Estimates from a network trained on simulations for materials that may not exist (not first-principles results).

At the ML-r2SCAN+U level, Ba4MnGaB2O12 (space group F-43m) shows a phonon contribution to the Helmholtz free energy (T = 600 K) of -52 meV atom⁻¹. According to ML-r2SCAN meta-GGA, Ce2Pr2O7 (space group P321) has a phonon contribution to the Helmholtz free energy (T = 600 K) of -82 meV atom⁻¹. According to ML-r2SCAN meta-GGA, Ti2Nb3C (space group C2) has a phonon contribution to the Helmholtz free energy (T = 600 K) of -105 meV atom⁻¹. According to ML-r2SCAN meta-GGA, BiBO3 (space group Pbcm) has a phonon contribution to the Helmholtz free energy (T = 600 K) of -32 meV atom⁻¹. At the ML-r2SCAN+rVV10 level, ordered Cs0.5K0.5Mg0.5Cd0.5As (space group P-4m2) shows a phonon contribution to the Helmholtz free energy (T = 600 K) of -206 meV atom⁻¹. According to ML-r2SCAN meta-GGA, Hf3Mg2BeCo2Ni4As6 (space group P1) has a phonon contribution to the Helmholtz free energy (T = 600 K) of -125 meV atom⁻¹. At the ML-r2SCAN+U level, AgFe3(PO4)3 (space group Imma) shows a phonon contribution to the Helmholtz free energy (T = 600 K) of -18 meV atom⁻¹. According to ML-r2SCAN+U, ScCrNbO6 (space group P-31c) has a phonon contribution to the Helmholtz free energy (T = 600 K) of -34 meV atom⁻¹. At the ML-r2SCAN+U level, SrTi2O5 (space group P31m) shows a phonon contribution to the Helmholtz free energy (T = 600 K) of -50 meV atom⁻¹. According to ML-r2SCAN+rVV10, C3F5Cl3MnBr2 (space group C2/c) has a phonon contribution to the Helmholtz free energy (T = 600 K) of -95 meV atom⁻¹. According to ML-r2SCAN+rVV10, Ba2SnP2 (space group P2_1/c) has a phonon contribution to the Helmholtz free energy (T = 600 K) of -194 meV atom⁻¹. At the ML-r2SCAN+rVV10 level, polonium tetrafluoride (PoF4) (space group P2_12_12_1) shows a phonon contribution to the Helmholtz free energy (T = 600 K) of -115 meV atom⁻¹. According to ML-r2SCAN+rVV10, Rh2Se5 (space group P1) has a phonon contribution to the Helmholtz free energy (T = 600 K) of -147 meV atom⁻¹. At the ML-r2SCAN+U level, Na3GdTa3NiO12 (space group Cc) shows a phonon contribution to the Helmholtz free energy (T = 600 K) of -63 meV atom⁻¹. At the ML-r2SCAN meta-GGA level, SrMgRu2O8 (space group P-3m1) shows a phonon contribution to the Helmholtz free energy (T = 600 K) of -77 meV atom⁻¹. At the ML-r2SCAN meta-GGA level, AgCrMnS4 (space group I212121) shows a phonon contribution to the Helmholtz free energy (T = 600 K) of -117 meV atom⁻¹.